Surrogate-model predictions

Within ML-r2SCAN+rVV10, a ScVO4 (100)/BiPO4 (0001) stack is found to have a work of separation per unit area of 0.9 J m-2.
Within ML-r2SCAN+rVV10, a NiAl (110)/Ir4Si5 (001) stack is found to have a work of separation per unit area of 3.1 J m-2.
Within ML-r2SCAN+rVV10, P21/c Pd7Se2(001) on R-3m KSmS2(10-14) (remark: this method failed a lab check: work of separation) is found to have a work of separation per unit area of 1 J m-2.
Within ML-r2SCAN+rVV10, an YbHg (110)/CaMg2Sb2 (0001) stack (remark: this method failed a lab check: work of separation) is found to have a work of separation per unit area of 1.2 J m-2.
Within ML-r2SCAN+rVV10, C2/m TaSb2(20-1) on Pnma SrH2(100) (remark: this method failed a lab check: work of separation) is found to have a work of separation per unit area of 1.3 J m-2.
Within ML-r2SCAN+rVV10, a MnGa (001)/CaPtO3 (010) stack (remark: this method failed a lab check: work of separation) is found to have a work of separation per unit area of 4.4 J m-2.
a MoN (11-20)/Zr3O (0001) stack was studied in ML-r2SCAN+rVV10, where its work of separation per unit area equals 4.7 J m-2.
a PdHg (110)/Ir3Si4 (100) stack was studied in ML-r2SCAN+rVV10, where its work of separation per unit area equals 2.2 J m-2.